Formula  Symmetry  Functional  Remark  Result
(116)-oriented CsLi8Cl surface  I4/mmm, #139  ML-r2SCAN+rVV10  -  electron work function 2.6 eV
Al host with P solute at T = 700 K  -  ML-r2SCAN  -  Gibbs free energy of grain boundary segregation -0.6 eV
(12-1)-oriented Ga2Si3Ni11 surface  P-1, #2  ML-r2SCAN  -  meta-GGA (r2SCAN) adsorption energy for *Cl -1.5 eV
a-Zn0.9Ta0.1O0.7N0.3/GaAs stack  -  ML-r2SCAN with hybrid band edges  a learned potential made the glass; this method failed a lab check  E_c(Zn0.9Ta0.1O0.7N0.3) - E_c(GaAs) -0.2 eV